Surrogate-model predictions

R-3m B13C2(0001) on Pnnm FeP2(010)
functional: ML-predicted r2SCAN+rVV10
remark: this method failed a lab check: work of separation
work of separation: 4.24 J/m²

I4/mmm TiGa3(101) on Pnma Ni2Ge(100)
functional: ML-predicted r2SCAN+rVV10
work of separation: 3.02 J/m²

Sn(110) [I4$_{1}$/amd] on a ScSi(001) [Cmcm] substrate
functional: ML-predicted r2SCAN+rVV10
work of separation: 1.5 J/m²

ZnS(111)A [F-43m] on a Pr$_{2}$O$_{3}$(0001) [P-3m1] substrate
functional: ML-predicted r2SCAN+rVV10
work of separation: 1.25 J/m²